Machine-learning estimates, not calculations

{"formula": "zircon-type HfSiO4", "case": "molybdenum substitutional on silicon adjacent to a niobium substitutional on hafnium", "xc": "estimated HSE06 hybrid DFT", "remark": "shallow levels aren't counted", "(3+/2+) CTL above the VBM [eV]": 2.63}
{"formula": "monoclinic HfO2", "sg": "P21/c", "case": "scandium substitutional on hafnium adjacent to a tantalum substitutional on hafnium", "xc": "surrogate HSE06 hybrid DFT", "remark": "shallow levels aren't counted", "(0/-) CTL above the VBM [eV]": 4.79}
{"formula": "ordered Hf0.5Zr0.5O2", "sg": "Pc", "case": "cadmium substitutional on hafnium adjacent to a scandium substitutional on zirconium, ordered alloy phase", "xc": "surrogate HSE06 hybrid DFT", "remark": "shallow levels aren't counted", "(0/-) CTL above the VBM [eV]": 0.94}
{"formula": "4H-SiC", "case": "calcium substitutional on carbon adjacent to the nitrogen interstitial", "xc": "ML-HSE06 hybrid DFT", "remark": "shallow levels aren't counted", "(-/2-) CTL above the VBM [eV]": 2.94}
{"formula": "cubic diamond (C)", "case": "substitutional iodine adjacent to substitutional tellurium", "xc": "ML-HSE06 hybrid DFT", "remark": "shallow levels aren't counted", "(+/0) CTL above the VBM [eV]": 3.49}
{"formula": "α-quartz SiO2", "case": "nitrogen substitutional on oxygen adjacent to a niobium substitutional on silicon", "xc": "surrogate HSE06 hybrid DFT", "remark": "shallow levels aren't counted", "(-/2-) CTL above the VBM [eV]": 7.22}
{"formula": "ZnGaInO4", "sg": "P2/m", "case": "boron substitutional on gallium adjacent to a silicon substitutional on gallium, ordered alloy phase", "xc": "surrogate HSE06 hybrid DFT", "remark": "shallow levels aren't counted", "(2+/+) CTL above the VBM [eV]": 0.05}
{"formula": "2H-MoS2", "sg": "P63/mmc", "case": "chlorine substitutional on sulfur adjacent to the chromium interstitial", "xc": "ML-estimated HSE06 hybrid DFT", "remark": "shallow levels aren't counted", "(+/0) CTL above the VBM [eV]": 1.23}
{"formula": "corundum (Al2O3)", "case": "beryllium substitutional on aluminum adjacent to a nitrogen substitutional on oxygen", "xc": "ML-HSE06 hybrid DFT", "remark": "shallow levels aren't counted", "(-/2-) CTL above the VBM [eV]": 3.9}
{"formula": "monoclinic ZrO2", "case": "vacant oxygen site adjacent to the potassium interstitial", "xc": "surrogate HSE06 hybrid DFT", "remark": "shallow levels aren't counted", "(0/-) CTL above the VBM [eV]": 5.03}
{"formula": "sinoite (Si2N2O)", "case": "beryllium substitutional on silicon adjacent to a gallium substitutional on nitrogen", "xc": "ML-estimated HSE06 hybrid DFT", "remark": "shallow levels aren't counted", "(2-/3-) CTL above the VBM [eV]": 5.73}
{"formula": "GaP", "case": "niobium substitutional on gallium adjacent to a zirconium substitutional on gallium", "xc": "surrogate HSE06 hybrid DFT", "remark": "shallow levels aren't counted", "(2+/+) CTL above the VBM [eV]": 0.69}
{"formula": "bixbyite In2O3", "case": "calcium substitutional on indium adjacent to a sulfur substitutional on oxygen", "xc": "ML-HSE06 hybrid DFT", "remark": "shallow levels aren't counted", "(+/-) CTL above the VBM [eV]": 2.1}
{"formula": "α-quartz GeO2", "sg": "P3121", "case": "As on O's site next to Ga on Ge's site", "xc": "ML-estimated HSE06 hybrid DFT", "remark": "shallow levels aren't counted", "(2+/+) CTL above the VBM [eV]": 2.22}
{"formula": "tungstenite (WS2)", "sg": "P63/mmc", "case": "arsenic substitutional on sulfur adjacent to a vacant tungsten site", "xc": "ML-predicted HSE06 hybrid DFT", "remark": "shallow levels aren't counted", "(-/2-) CTL above the VBM [eV]": 0.91}
{"formula": "ZnO", "case": "yttrium substitutional on zinc adjacent to the fluorine interstitial", "xc": "ML-HSE06 hybrid DFT", "remark": "shallow levels aren't counted", "(+/0) CTL above the VBM [eV]": 0.12}